Compound	Space group	System	Theory	Result
Bi₅TiNbWO₁₅	#9	neutral O vacancy	ML-r2SCAN	net moment change per monovacancy (ΔM_vac) 0.002 Bohr magnetons
Dy3NiCu2Ga3	P-62m	-	ML-r2SCAN	reflectance at the dip minimum 46.3 %
Si18H16O3	P-1	-	ML-r²SCAN+rVV10	valence-band density-of-states effective mass 3.20 m_e
KLiMgSiS₄	#82	-	ML-r²SCAN+rVV10 and r²SCAN	largest effective e31 of a substrate-clamped film 0.300 C m⁻²